Estimated by a model fitted to DFT

{"compound": "monoclinic HfO2", "system": "interstitial Be paired with an extra, interstitial Cu atom", "method": "ML-predicted HSE06", "binding energy for Be_i(+2) + Cu_i(+1) → Be_i–Cu_i(+3) [eV]": -0.11}